Estimated by a model fitted to DFT

At the estimated HSE06 level, tellurium replacing carbon adjacent to magnesium replacing silicon (Te_C–Mg_Si) in 4H-CSi shows a binding energy of the complex (energy released on pairing) for Mg_Si (q = -2) + Te_C (q = +2) ⇌ (Mg_Si–Te_C) (q = 0) of 2.63 eV.